Rough figures, taken from calculations and perturbed at random.

For RuAl(110) on LaScO3(001) (orthorhombic perovskite structure), the electron injection barrier at the approximate r²SCAN+rVV10 with HSE06 band edges level of theory is about 2.40 eV.
Result for CuPd(110) on GaPO4(01−12) (berlinite structure), approximate r²SCAN+rVV10 with HSE06 band edges level, electron injection barrier: about 2.2 eV.
Estimated electron injection barrier for Nb2C(201) (Pnma) on top of Ba3P4(010) (Fdd2) (remark: this method failed a lab check: a barrier's change between two metals on one substrate) (approximate r²SCAN+rVV10 with HSE06 band edges): 0.0 eV.
In approximate r²SCAN+rVV10 with HSE06 band edges, the electron injection barrier associated with Cu2GeTe3(101) (Imm2) on top of CaCd2As2(0001) (P-3m1) (remark: this method failed a lab check: a barrier's change between two metals on one substrate) is 1.05 eV.
Applied to the IrSi/Si(001) metal-semiconductor junction, with interfacial In (remark: this method failed its lab check), approximate r²SCAN with HSE06 band edges gives the electron injection barrier as about 0.9 eV.
Property: electron injection barrier; system: NiS(02-21) (R3m) on top of ZnS(110) (F-43m) (remark: this method failed a lab check: a barrier's change between two metals on one substrate); approximate r²SCAN+rVV10 with HSE06 band edges value: about 1.84 eV.
Property: electron injection barrier; system: the PtCoO2/AlGaN2(0001) metal-semiconductor junction (remark: this method failed its lab check); approximate r²SCAN with HSE06 band edges value: 0.96 eV.
For a film of Pd(111) on LaGaO3(100) (orthorhombic perovskite type), the electron injection barrier expected from approximate r²SCAN+rVV10 with HSE06 band edges is about 2.79 eV.
The approximate r²SCAN with HSE06 band edges number for the electron injection barrier of Ir2Si on Si(001), with segregated S (remark: this method failed its lab check) is 0.6 eV.
The table lists the approximate r²SCAN with HSE06 band edges electron injection barrier for the Eu/InGaP2(001) metal-semiconductor junction (remark: this method failed a lab check: a barrier's change between two contacts on one III–V crystal; this method failed a lab check: a barrier's change between two nitrides or other such compounds on Si or Ge) as about 0.36 eV.
The approximate r²SCAN+rVV10 with HSE06 band edges functional places the electron injection barrier for Sn(100)/single-layer antimonene (remark: this method failed a lab check: a barrier's change between two contacts, against spectra) at about 0.45 eV.
The approximate r²SCAN with HSE06 band edges value of the electron injection barrier for the VGe2/BP(001) metal-semiconductor junction (remark: this method failed its lab check) is 0.67 eV.
Within the approximate r²SCAN+rVV10 with HSE06 band edges approximation, the electron injection barrier for P6/mmm TiB2(10-11) on F-43m GaSb(110) (remark: this method failed a lab check: a barrier's change between two metals on one substrate) takes the value about 0.4 eV.
For a system consisting of the YPb3/diamond(110) metal-semiconductor junction (remark: this method failed its lab check), the approximate r²SCAN with HSE06 band edges electron injection barrier is about 4.4 eV.
For the electron injection barrier of SrNb4O6(001) (P4/mmm) on top of MgTa2O6(100) (P4_2/mnm) (remark: this method failed a lab check: a barrier's change between two metals on one substrate), approximate r²SCAN+rVV10 with HSE06 band edges yields about 0.01 eV.
The approximate r²SCAN with HSE06 band edges prediction for the electron injection barrier of Tb on BeTe(001) (remark: this method failed a lab check: a barrier's change between two contacts on one III–V crystal; this method failed a lab check: a barrier's change between two nitrides or other such compounds on Si or Ge; 4f levels left out) is 1.46 eV.
With the approximate r²SCAN with HSE06 band edges functional, the electron injection barrier for the VPd2/AlGaN2(10-10) metal-semiconductor junction (remark: this method failed its lab check) works out to 1.6 eV.
For YPt3(111) (Pm-3m) on top of Se(10-10) (P3_121) (remark: this method failed a lab check: a barrier's change between two metals on one substrate), the electron injection barrier expected from approximate r²SCAN+rVV10 with HSE06 band edges is 1.08 eV.
